Estimated by a model fitted to DFT

[ML-predicted r²SCAN+rVV10] Ca(001) on HfN(110) (remark: this method has passed no lab check, and failed one on pairs that react): interfacial work of separation = 2.49 J/m²
[ML-predicted r²SCAN+rVV10] BaAg5(0001) on V2AlC(0001): interfacial work of separation = 3.08 J/m²
[ML-predicted r²SCAN+rVV10] Pt(111) on Ti2InN(0001): interfacial work of separation = 6.18 J/m²
[ML-predicted r²SCAN+rVV10] Nb3S4(10-10) on MnTe(10-10) (remark: this method failed a lab check: work of separation): interfacial work of separation = 0.85 J/m²
[ML-predicted r²SCAN+rVV10] rhombohedral Al2O3(01-12) on cubic ZrO2(110): interfacial work of separation = 1.96 J/m²
[ML-predicted r²SCAN+rVV10] Pm-3m ScRh3(111) on P42/mnm ZnF2(101) (remark: this method failed a lab check: work of separation): interfacial work of separation = 1.4 J/m²
[ML-predicted r²SCAN+rVV10] Ti3AlC(110) on cubic CdSe(110) (remark: this method failed a lab check: work of separation): interfacial work of separation = 2.65 J/m²
[ML-predicted r²SCAN+rVV10] Co2MnGa(110) on Sn(101): interfacial work of separation = 2.33 J/m²